Approximate values: calculated results with some random noise added.

For reference, the approximate DFT (r2SCAN) E(3+/2+) - E_VBM for N substituting for O adjacent to Be substituting for Ga (NO–BeGa) in monoclinic Ga2O3 (remark: Be_Ga–N_O(+2) has rearranged away from the named sites; the host may rearrange around Be_Ga–N_O(+2); the host may rearrange around Be_Ga–N_O(+3)) is about 0.39 eV.
What does approximate PBE0 give for the E(0/-) - E_VBM of Ta substituting for Hf adjacent to Sc substituting for Hf (TaHf–ScHf) in ZrHfO4 (No. 7, alloy in an ordered configuration)? 5.53 eV.
[approximate hybrid DFT (HSE06)] The E_CBM - E(+/0) for Sc on Ce's site next to a vacancy of O in ceria (CeO2) (Fm-3m) (remark: a lower state of Sc_Ce–v_O(0) may be missing) is about 0.5 eV.
Note that the approximate DFT (r2SCAN) interface segregation energy with respect to a bulk-like site in Si0.25Ge0.75 for Ge on (001)-oriented Si0.25Ge0.75 with Al occupying Ge or Si lattice sites at the interface (sheet concentration of 0.79×10¹⁴ atoms/cm²) (remark: the alloy is an ordered stand-in) is -0.1 eV.
This section concerns the a-Al2O3–largely disordered Cd3Al interface, with 7 interfacial O atoms per nm² (remark: a learned potential made the glass; doubtful), whose Schottky barrier height for holes in approximate r²SCAN with HSE06 band edges is about 4.16 eV.
In approximate DFT (r2SCAN), the interface segregation energy with respect to a bulk-like site in GaN associated with Ge replacing Al or Ga at the interface of Al0.25Ga0.75N grown on GaN(0001) (sheet concentration of 0.95×10¹⁴ atoms/cm²) is 0.02 eV.
We consider Sr substituting for Zr adjacent to Ca substituting for Zr (SrZr–CaZr) in monoclinic ZrO2 (No. 14) (remark: the host may rearrange around Ca_Zr–Sr_Zr(0); the host may rearrange around Ca_Zr–Sr_Zr(-2)), for which the approximate PBE0 E(0/2-) - E_VBM is about 1.82 eV.
If you need the pairing energy ((V(F)–V(F))^2+ from V(F)^+ + V(F)^+, positive if bound) for a F monovacancy adjacent to a F monovacancy (VF–VF) in CaF2 (No. 225), approximate PBE0 gives -0.64 eV.
For the change in n-type Schottky barrier height of the arsenic atom replacing germanium at site 4 (atomic plane 3, 4 Si in the first coordination shell) in sample 2 of the junction between Si0.5Ge0.5 and amorphous Ni0.50(Si,Ge)0.50, approximate r²SCAN (VASP, unrelaxed) yields about -0.89 eV.
[approximate DFT (r2SCAN)] The interfacial segregation energy (Si bulk reference) for a substitutional Be impurity (Ge or Si site) at the Ge-on-Si(110) interface (sheet concentration of 0.8×10¹⁴ atoms/cm²) is about -1.2 eV.
When Hf substituting for Al (HfAl) in alpha-Al2O3 (No. 167) is treated with approximate hybrid DFT (HSE06), the E_CBM - E(+/0) is 1.0 eV.
For B_Si on the film side of the a-Ti0.50(Si,Ge)0.50/Si0.5Ge0.5 contact (wide sample 9, site 4, neighbors: 3 Ti + 1 Ge + 2 Si), approximate r²SCAN (Ansatz, unrelaxed) gives the dopant segregation energy referenced to the bulk as about -0.21 eV.
With the approximate DFT (r2SCAN) functional, the solute segregation energy at the strongest trapping site for chlorine in molybdenum at 500 K works out to about -3.13 eV.
Density functional theory with approximate r²SCAN (Ansatz, on VASP's structure) puts the change in n-type Schottky barrier height for the As-doped a-Ni0.50(Si,Ge)0.50/Si0.5Ge0.5 interface (sample 4, dopant on Si site 4 in layer 2, coordination 1 Ni + 2 Ge + 2 Si) at about -0.2 eV.
